Surrogate-model predictions

## rock-salt MgO, Sr on Mg's site next to Ti on Mg's site
estimated HSE06 results
binding energy evaluated at the conduction band's bottom: 0.13 eV

## diamond-cubic Ge, Te on the Ge site paired with substitutional Te on the Ge sublattice
ML-estimated HSE06 results
fixed-charge binding energy for Te_Ge(+2) + Te_Ge(+2) + 2 e⁻ → Te_Ge–Te_Ge(+2): -0.13 eV

## WSe2, interstitial Hf atoms with charge +2, bulk 2H
ML-predicted r2SCAN results
activation energy for migration: 1.67 eV

## fluorite-type NiSi2, N(Si) diffusing via V(Si)
estimated r2SCAN results
energy barrier for diffusion (excluding formation): 1.7 eV

## Si2N2O (Cmc21), 1NN complex of a single C atom replacing Si with a single H interstitial
ML-estimated HSE06 results
remark: shallow levels aren't counted
position of the -1/-3 level above the VBM: 6.21 eV

## Hf0.5Zr0.5O2 in hafnia's polar orthorhombic form, with Hf and Zr in alternate (001) planes, Sc on Hf's site next to a vacancy of Hf
ML-estimated HSE06 results
remark: shallow levels aren't counted
ε(-3/-5) − E_V: 2.15 eV

## wurtzite GaN (P63mc), extra, interstitial Cu atom beside a P_Ga substitution
estimated HSE06 results
energy lowering upon pairing, P_Ga(0) + Cu_i(+1) → P_Ga–Cu_i(+1): 1.78 eV

## α-quartz SiO2, vacant Si site beside Y substituting for Si
ML-HSE06 results
reaction energy gain for Y_Si(-1) + v_Si(-2) → Y_Si–v_Si(-3): 0.98 eV

## bixbyite In2O3, Mg at a site normally held by In directly beside the Y_In substitutional defect
ML-predicted HSE06 results
remark: shallow levels aren't counted
thermodynamic charge transition level (0/-1) from the valence band: 0.83 eV

## SiGe, ordered as zinc blende (the real alloy is random), Pt on Ge's site next to interstitial Ni
ML-HSE06 results
binding energy for Pt_Ge(+1) + Ni_i(0) → Pt_Ge–Ni_i(+1): 0.5 eV

## monoclinic Ga2O3, carbon in place of one oxygen atom paired with a Mn_i interstitial
surrogate HSE06 results
binding energy associated with C_O(0) + Mn_i(0) → C_O–Mn_i(0): 1.58 eV

## diamond cubic Si (Fd-3m), nearest-neighbor pair of P substituting for Si and substitutional I on the Si sublattice
estimated HSE06 results
charge-conserving binding energy for I_Si(0) + P_Si(+1) → I_Si–P_Si(+1): 0.86 eV

## HfSiO4 (I41/amd), Mn interstitial, q = 0, zircon-type
ML-predicted r2SCAN results
activation energy for migration: 0.61 eV

## ZnS, diffusing Ru interstitials with charge +1, zinc-blende
ML-r2SCAN results
long-range migration barrier: 0.72 eV

## wurtzite ZnO, Be atom occupying a Zn site paired with a P atom occupying an O site
estimated HSE06 results
remark: shallow levels aren't counted
transition level for +5/+4 relative to the VBM: 0.17 eV

## monoclinic ZrO2 (P21/c), S on O's site next to interstitial Zr
ML-estimated HSE06 results
remark: shallow levels aren't counted
position of the +8/+6 level above the VBM: 0.66 eV

## InP, interstitial Mo atom carrying total charge +1, zinc-blende
surrogate r2SCAN results
migration barrier: 0.98 eV

## SiC, mobile interstitial Sc in the +3 charge state, 3C
ML-predicted r2SCAN results
kinetic barrier to long-range diffusion: 2.78 eV

## ZnTe (F-43m), yttrium on the zinc site paired with yttrium on the zinc site
ML-predicted HSE06 results
remark: shallow levels aren't counted
E(+2/0) − E_VBM: 1.79 eV

## monoclinic HfO2, complex of B on the Hf site and Lu in place of one Hf atom
ML-predicted HSE06 results
complex binding energy, B_Hf(-1) + Lu_Hf(-1) → B_Hf–Lu_Hf(-2): 0.16 eV

## beta-Si3N4, substitutional Ti on the Si site adjacent to Ti substituting for Si
ML-predicted HSE06 results
remark: shallow levels aren't counted
-1/-2 charge-state transition energy above the VBM: 4.19 eV

## rutile GeO2, Cd_Ge-N_i complex
surrogate HSE06 results
charge-conserving binding energy for Cd_Ge(-2) + N_i(0) → Cd_Ge–N_i(-2): 0.22 eV

## cubic BN, C on N's site next to interstitial K
ML-predicted HSE06 results
charge-conserving binding energy for C_N(0) + K_i(+1) → C_N–K_i(+1): 0.43 eV

## wurtzite BeO, Ge_Be-V_Be complex
surrogate HSE06 results
remark: shallow levels aren't counted
energy of the 0/-2 transition below the conduction band bottom: 3.24 eV

## C-type Sc2O3, Sr at a Sc site paired with interstitial K
surrogate HSE06 results
complex binding energy, Sr_Sc(-1) + K_i(+1) → Sr_Sc–K_i(0): 0.35 eV

## bixbyite Y2O3, Ge_Y-Li_i pair
ML-HSE06 results
remark: shallow levels aren't counted
transition level below conduction band (-1/-2): 0.89 eV

## litharge-type SnO, As_O-In_Sn complex
estimated HSE06 results
binding energy (positive if they attract) (As_O(-1) + In_Sn(-1) + 2 h⁺ → As_O–In_Sn(0)): 0.48 eV

## hexagonal La2O3, Fe at a La site paired with interstitial H
ML-estimated HSE06 results
binding energy with pair and constituents neutral: 2.95 eV

## alpha-Al2O3 (R-3c), single Zr atom replacing Al next to one Be atom in place of a host Al atom
ML-predicted HSE06 results
Fermi-level-dependent binding energy at mid-gap: 0.81 eV

## rutile TiO2, Li at an interstitial site and the Se_O substitutional defect on neighbouring sites
ML-predicted HSE06 results
binding energy of the pair in charge state +6: 0.07 eV

## 2H-WS2 (P63/mmc), nearest-neighbour pair of a single Be interstitial and Cl at a site normally held by S
surrogate HSE06 results
equilibrium binding energy at mid-gap: -0.04 eV

## zinc-blende GaAs (F-43m), Ni on Ga's site next to interstitial vanadium (V, which isn't a vacancy)
estimated DFT-HSE06 results
remark: shallow levels aren't counted
E(+/0) - E<sub>VBM</sub>: 0.66 eV